Be4As2S (space group P-4m2), As–Be antisite pair, charge: 0 by ML-r2SCAN+rVV10 → site-exchange energy for two neighboring atoms 4.26 eV
Ge2O3 (space group Pnma), O–Ge antisite pair, charge: 0 by ML-r2SCAN+rVV10 → site-exchange energy for two neighboring atoms 7.54 eV
Sr2YFeO6 (space group P21/c), Fe and Y on each other's sites, charge: 0 by ML-r²SCAN → site-exchange energy for two neighboring atoms 2.16 eV
YNb3N6 (space group P21/m), Nb–Y antisite pair, charge: 0 by ML-r²SCAN → site-exchange energy for two neighboring atoms 1.50 eV
Ti2Si4Ge (space group P6422), Si–Ti antisite pair, charge: 0 by ML-r²SCAN → site-exchange energy for two neighboring atoms 3.19 eV
RbKSnO3 (space group C2/c), Sn–Rb antisite pair, charge: 0 by ML-r²SCAN → site-exchange energy for two neighboring atoms 3.19 eV
Cd2PoSe (space group P3m1), Po and Cd on each other's sites, charge: 0 by ML-r2SCAN+rVV10 → site-exchange energy for two neighboring atoms 2.94 eV
Th14Hf7TiO44 (space group P1), Th–Hf antisite pair, charge: 0 by ML-r²SCAN → site-exchange energy for two neighboring atoms 0.05 eV
Be5Po4S (space group R3m), S–Po antisite pair, charge: 0 by ML-r²SCAN → site-exchange energy for two neighboring atoms -0.17 eV
Sr3PdGa10O20 (space group C2/m), Ga–Pd antisite pair, charge: 0 by ML-r²SCAN → site-exchange energy for two neighboring atoms 0.43 eV
Fe5Zr (space group Cmmm), Fe and Zr on each other's sites, charge: 0 by ML-r²SCAN → site-exchange energy for two neighboring atoms 0.71 eV
Sr2AuSb (space group Fm-3m), Au–Sr antisite pair, charge: 0 by ML-r2SCAN+rVV10 → site-exchange energy for two neighboring atoms 3.01 eV
PrPt4Al8 (space group I4/mmm), Al and Pt on each other's sites, charge: 0 by ML-r²SCAN → site-exchange energy for two neighboring atoms 1.55 eV
WRu6Al5 (space group R3m), W and Al on each other's sites, charge: 0 by ML-r²SCAN → site-exchange energy for two neighboring atoms 0.62 eV
Ca2AlF7 (space group P21/c), Al–Ca antisite pair, charge: 0 by ML-r²SCAN → site-exchange energy for two neighboring atoms 2.68 eV
Si4Ni3PdRu4 (space group I4/mmm), Pd–Ru antisite pair, charge: 0 by ML-r²SCAN → site-exchange energy for two neighboring atoms 0.09 eV